According to ML-r²SCAN+rVV10 with HSE06 band edges, F-43m CuI(100) on F-43m GaN(100) has a valence band offset ΔE_v (positive if lower in GaN) of 1.75 eV.

According to ML-r²SCAN+rVV10 with HSE06 band edges, an orthorhombic SiB₃(100)/orthorhombic Ba₂ZnBi₂(110) stack has a valence band offset ΔE_v (positive if lower in Ba₂ZnBi₂) of -1.41 eV.